GaV/a-ZrO₂ gate stack / ML-DFT-r2SCAN (remark: a learned potential made the glass) / unrelaxed work of separation: 1.13 J/m²
W3Cr on amorphous Al2O3 / ML-DFT-r2SCAN (remark: a learned potential made the glass) / unrelaxed work of separation: 2.49 J/m²